A machine-learned model estimated all of the following values to approximate the stated functional; they are not calculations or measurements. Some random noise has been added.

The surrogate r2SCAN+rVV10 data give the interfacial work of separation (both surfaces relaxed, impurity retained by the one that binds it more strongly) for Sb(0001) bonded to C-ended W2C(110) with an amount of Cr equivalent to 1.88 ML in between (remark: this method has passed no lab check, and failed one on pairs that react) as 2.80 J m⁻².
Within the surrogate DFT (r2SCAN) approximation, the relaxed work of separation for Al(001) bonded to HfSi2(111) with 3.9e14 atoms/cm² of Cl in between (remark: not checked against measurements) takes the value 0.6 J m⁻².
Using surrogate r2SCAN+rVV10, we find that the relaxed separation work for the Au(001)/V-ended VB2(0001) stack with Cl at 2.2 atoms per nm² between the layers (remark: this method has passed no lab check, and failed one on pairs that react) is 2.9 J m⁻².
With exchange and correlation described by surrogate DFT (r2SCAN), the relaxed separation energy per unit area for Ru(0001) bonded to MoO2(100) with P impurities at 1.2e15 cm⁻² in between (remark: not checked against measurements) is 0.59 J m⁻².
We report the surrogate DFT (r2SCAN) impurity-modified work of separation for Au(111) on LaGaO3(010) with an amount of S equivalent to 0.82 ML where the two meet (remark: not checked against measurements) as 0.17 J m⁻².
With exchange and correlation described by surrogate r2SCAN+rVV10, the interfacial work of separation (both surfaces relaxed, impurity retained by the one that binds it more strongly) for W(110) on B-ended HfB2(0001) with 5.9 atoms of F per square nanometre between them (remark: this method has passed no lab check, and failed one on pairs that react) is 1.5 J m⁻².
For a system consisting of Os(0001)/Ta2C(01-12) with 5.5 atoms of N per square nanometre between film and substrate (remark: this method has passed no lab check, and failed one on pairs that react), the surrogate r2SCAN+rVV10 relaxed work of adhesion is about 3.0 J m⁻².
System: the Ag(001)-on-SrO(001) interface carrying Cl at 0.62 monolayer coverage (remark: this method failed a lab check: a work of adhesion's change between two substrates); functional: surrogate r2SCAN+rVV10; relaxed work of separation (cost per unit area of detaching the film, with the impurity on the more favourable face): 0.9 J m⁻².
The short answer is that the surrogate r2SCAN+rVV10 relaxed work of separation (cost per unit area of detaching the film, with the impurity on the more favourable face) for an overlayer of Li(110) on AlN(11-20) with 2.8 atoms/nm² of N at the buried interface (remark: this method failed its lab check) is 2.28 J m⁻².
Within the surrogate r2SCAN+rVV10 approximation, the work of separation after relaxation for rutile-structured TiO2(100) covered first with a sheet density of 3.7e14 O atoms per cm² and then with V(110) (remark: this method failed a lab check: a work of adhesion's change between two substrates) takes the value 2.6 J m⁻².
The surrogate DFT (r2SCAN) result for the separation energy per unit area (after relaxation, impurity kept on the side that minimizes the energy) of Pt(111) in contact with tetragonal zirconia-structured ZrO2(001) across an interface containing a sheet density of 1.0e15 H atoms per cm² (remark: not checked against measurements) is 0.1 J m⁻².
Modelling NiAl(110) on ReB2(10-10) with 5.8e14 O atoms per square centimetre trapped beneath the film (remark: not checked against measurements) with surrogate DFT (r2SCAN), one finds that the relaxed film-substrate work of separation is about 1.8 J m⁻².
As for the W(110)/Si-ended Ti3SiC2(0001) interface after the addition of Cl impurities at 7.4e14 cm⁻² (remark: this method has passed no lab check, and failed one on pairs that react), the impurity-modified work of separation with surrogate r2SCAN+rVV10 comes out at about 0.41 J m⁻².
